Estimates, from a fitted model

# ML-estimated volume per atom [Å³]; ML-estimated heat of formation [eV/atom]
SnCu<sub>4</sub>Ho is 15.7 -0.33
Sc3Fe3P2Au is 14.9 -0.9
AuZrBi<sub>8</sub>Br<sub>9</sub> is 33 -0.67
HoK<sub>3</sub>P<sub>2</sub>O<sub>8</sub> is 14.6 -2.9
Fe2SeO6 is 11.5 -1.3
O<sub>4</sub>Na<sub>9</sub>I<sub>2</sub>N is 19.3 -1.4
MoFe<sub>2</sub>NaF<sub>6</sub> is 12.6 -2.4
AuCl<sub>2</sub>I is 29 -0.26
La<sub>4</sub>Si<sub>9</sub>Au<sub>8</sub> is 19.1 -0.60
Mn8Si is 12.3 -0.16
Sc3Sb5S12 is 23 -1.0
NdO<sub>2</sub> (#227) is 13.9 -3.2
SnAg<sub>2</sub>Dy is 21 -0.47
ZrGa<sub>2</sub>Li is 16.6 -0.57
NiSr<sub>3</sub>GeO<sub>6</sub> is 13.9 -2.6
BiLiI<sub>4</sub>O<sub>12</sub> is 15.0 -0.65
Al<sub>2</sub>MgSe<sub>4</sub> is 24 -1.2
Zr<sub>5</sub>GeSn<sub>2</sub> is 21 -0.79
KC2O2F3 (C2/c) is 13.5 -1.8
EuAl<sub>2</sub>Ge<sub>1.96</sub>Sb<sub>0.04</sub> is 23 -0.54
SrPtF6 is 14.3 -2.5
HoTe<sub>2</sub> is 28 -1.3
AlH<sub>3</sub>CNO<sub>7</sub> is 10.1 -1.4
Sr<sub>2</sub>ZnO<sub>2</sub>Cu<sub>2</sub>Te<sub>2</sub> is 18.9 -1.5